# Estimates from a network trained on simulations for known or invented materials (not simulated directly)

According to ML-r2SCAN+rVV10 with HSE06 band edges, monoclinic HfO₂(111) covered by orthorhombic V₃B₄(110) (remark: this method failed a lab check) has a φ_Bn of 1.79 eV.
According to ML-r2SCAN+rVV10 with HSE06 band edges, 4H SiC(112̄0) covered by cubic Ir(100) (remark: this method failed a lab check) has a φ_Bn of 1.82 eV.
According to ML-r2SCAN+rVV10 with HSE06 band edges, rhombohedral BaTiO₃(112̄0) covered by fcc Cu(110) (remark: this method failed a lab check) has a φ_Bn of 0.23 eV.
According to ML-r2SCAN+rVV10 with HSE06 band edges, orthorhombic Bi₂MoO₆(110) covered by cubic YH₂(111) (remark: this method failed a lab check) has a φ_Bn of 0.04 eV.
At the ML-r2SCAN+rVV10 with HSE06 band edges level, Pnma PtGe(001) on Pnma LaAsS(001) (remark: this method failed a lab check) shows a φ_Bn of -0.12 eV.
According to ML-r2SCAN+rVV10 with HSE06 band edges, tetragonal BaTiO₃(100) covered by B2 NdCd(100) (remark: this method failed a lab check; 4f levels left out) has a φ_Bn of 0.04 eV.
At the ML-r2SCAN+rVV10 with HSE06 band edges level, P63/mmc Nb2AlC(0001) on C2/c Y2SiO5(10-1) (remark: this method failed a lab check) shows a φ_Bn of 1.76 eV.
According to ML-r2SCAN+rVV10 with HSE06 band edges, rutile-type CoF₂(110) covered by hexagonal Zr(101̄0) (remark: this method failed a lab check) has a φ_Bn of 2.27 eV.
At the ML-r2SCAN+rVV10 with HSE06 band edges level, C2/m Nb2Se(001) on C2/m Ga2O3(100) (remark: this method failed a lab check) shows a φ_Bn of 0.08 eV.
According to ML-r2SCAN+rVV10 with HSE06 band edges, cubic LiCl(100) covered by hexagonal C(0001) (remark: this method failed a lab check) has a φ_Bn of 4.13 eV.
According to ML-r2SCAN+rVV10 with HSE06 band edges, Im-3m Mo(100) on Cmce LaOS(201) (remark: this method failed a lab check) has a φ_Bn of 1.18 eV.
At the ML-r2SCAN+rVV10 with HSE06 band edges level, P63/mmc Os(0001) on Immm Sr2PdO3(101) (remark: this method failed a lab check) shows a φ_Bn of 0.97 eV.
At the ML-r2SCAN+rVV10 with HSE06 band edges level, rhombohedral NaInSe₂(101̄4) covered by tetragonal Mo₂N(001) (remark: this method failed a lab check) shows a φ_Bn of -0.06 eV.
According to ML-r2SCAN+rVV10 with HSE06 band edges, cubic InAs(110) covered by monoclinic Sr₂Ru₃O₁₀(110) (remark: this method failed a lab check) has a φ_Bn of -0.01 eV.
According to ML-r2SCAN+rVV10 with HSE06 band edges, orthorhombic SrSnO₃(010) covered by C49 ZrSi₂(001) (remark: this method failed a lab check) has a φ_Bn of 0.17 eV.
According to ML-r2SCAN+rVV10 with HSE06 band edges, Fm-3m Pd(110) on I-42d MgSiAs2(101) (remark: this method failed a lab check) has a φ_Bn of 1.00 eV.
At the ML-r2SCAN+rVV10 with HSE06 band edges level, P63/mcm Y5Si3(10-10) on R3m InGaZnO4(11-20) (remark: this method failed a lab check) shows a φ_Bn of -0.13 eV.
According to ML-r2SCAN+rVV10 with HSE06 band edges, rhombohedral InGaZnO₄(112̄0) covered by hexagonal MoC(112̄0) (remark: this method failed a lab check) has a φ_Bn of -0.03 eV.
According to ML-r2SCAN+rVV10 with HSE06 band edges, kesterite-type Cu₂ZnSnS₄(100) covered by cubic YPt₃(100) (remark: this method failed a lab check) has a φ_Bn of 0.59 eV.
At the ML-r2SCAN+rVV10 with HSE06 band edges level, trigonal HfS₂(0001) covered by hexagonal Zr₅Ge₃(101̄0) (remark: this method failed a lab check) shows a φ_Bn of 0.22 eV.
According to ML-r2SCAN+rVV10 with HSE06 band edges, I4/m Nb21S8(110) on P21 Te2O5(001) (remark: this method failed a lab check) has a φ_Bn of 0.54 eV.
At the ML-r2SCAN+rVV10 with HSE06 band edges level, Pnnm NiSb2(101) on P-421m AgYTe2(001) (remark: this method failed a lab check) shows a φ_Bn of 0.78 eV.
According to ML-r2SCAN+rVV10 with HSE06 band edges, orthorhombic ZnSiN₂(010) covered by hexagonal Nb₂AlC(0001) (remark: this method failed a lab check) has a φ_Bn of 1.89 eV.
At the ML-r2SCAN+rVV10 with HSE06 band edges level, trigonal Mg₃Nb₆O₁₁(112̄0) covered by trigonal IrGe₄(101̄0) (remark: this method failed a lab check) shows a φ_Bn of 0.56 eV.
According to ML-r2SCAN+rVV10 with HSE06 band edges, β-Zr₂N₂S(0001) covered by hexagonal SrAg₅(101̄0) (remark: this method failed a lab check) has a φ_Bn of -0.15 eV.
According to ML-r2SCAN+rVV10 with HSE06 band edges, trigonal GeO₂(101̄0) covered by hexagonal Mg(0001) (remark: this method failed a lab check) has a φ_Bn of 0.43 eV.
According to ML-r2SCAN+rVV10 with HSE06 band edges, cubic CsBr(110) covered by hexagonal Zr₅Si₃(0001) (remark: this method failed a lab check) has a φ_Bn of 1.16 eV.
At the ML-r2SCAN+rVV10 with HSE06 band edges level, β-ZrMo₂O₈(001) covered by trigonal SiTe₂(0001) (remark: this method failed a lab check) shows a φ_Bn of 0.61 eV.
At the ML-r2SCAN+rVV10 with HSE06 band edges level, CaFe2O4-type SrY₂O₄(001) covered by trigonal Sb₂Te(0001) (remark: this method failed a lab check) shows a φ_Bn of 2.80 eV.
According to ML-r2SCAN+rVV10 with HSE06 band edges, P21/m Ta2Se3(10-1) on R3m InGaZnO4(11-20) (remark: this method failed a lab check) has a φ_Bn of 0.37 eV.
At the ML-r2SCAN+rVV10 with HSE06 band edges level, cubic AlAs(110) covered by cubic Nb₃Pt(100) (remark: this method failed a lab check) shows a φ_Bn of 0.79 eV.
According to ML-r2SCAN+rVV10 with HSE06 band edges, cubic BaF₂(111) covered by orthorhombic PtSi(100) (remark: this method failed a lab check) has a φ_Bn of 3.07 eV.